At the ML-r2SCAN+rVV10 with HSE06 band edges level, I4/mmm MoSi2(110) on P213 RuSi(110) (remark: this method failed a lab check) shows an electron barrier of 0.43 eV.
At the ML-r2SCAN+rVV10 with HSE06 band edges level, the orthorhombic CuTe(001)/trigonal CaSb2O6(10-12) interface (remark: this method failed a lab check) shows an electron barrier of 1.28 eV.
At the ML-r2SCAN+rVV10 with HSE06 band edges level, Pm-3m ScAl3(110) on Fm-3m ZrO2(111), fit 2 (remark: this method failed a lab check) shows an electron barrier of 0.82 eV.
According to ML-r2SCAN+rVV10 with HSE06 band edges, the fcc Cu(111)/monoclinic Ca3V2O8(11-2) interface (remark: this method failed a lab check) has an electron barrier of 0.93 eV.
At the ML-r2SCAN+rVV10 with HSE06 band edges level, the cubic Nb3Sn(100)/A-Nd2O3(0001) interface (remark: this method failed a lab check; 4f levels left out) shows an electron barrier of 1.43 eV.
According to ML-r2SCAN+rVV10 with HSE06 band edges, the B1 ErAs(100)/body-centered cubic Ag3PO4(100) interface (remark: this method failed a lab check; 4f levels left out) has an electron barrier of 0.23 eV.
At the ML-r2SCAN+rVV10 with HSE06 band edges level, the CsCl-type PrMg(111)/tetragonal BiOI(001) interface (remark: this method failed a lab check; 4f levels left out) shows an electron barrier of -0.57 eV.
At the ML-r2SCAN+rVV10 with HSE06 band edges level, the CsCl-type YAg(110)/orthorhombic BaI2(100) interface (remark: this method failed a lab check) shows an electron barrier of 0.76 eV.
At the ML-r2SCAN+rVV10 with HSE06 band edges level, the cubic Nb3Sn(100)/tetragonal SnO2(101) interface (remark: this method failed a lab check) shows an electron barrier of -0.32 eV.
At the ML-r2SCAN+rVV10 with HSE06 band edges level, the hexagonal Ti2GaC(0001)/tetragonal AgYTe2(100) interface (remark: this method failed a lab check) shows an electron barrier of 0.82 eV.
According to ML-r2SCAN+rVV10 with HSE06 band edges, the face-centered cubic Pt(100)/cubic GeTe(100) interface (remark: this method failed a lab check) has an electron barrier of 0.41 eV.
According to ML-r2SCAN+rVV10 with HSE06 band edges, the CrB-type NiB(111)/orthorhombic ScAlN2(100) [wurtzite (11-20)] interface (remark: this method failed a lab check) has an electron barrier of 2.08 eV.